compound & symmetry & theory & bulk modulus K [GPa] \\
\hline
NaBiTeS & P21/m & ML-r²SCAN+rVV10 & 36 \\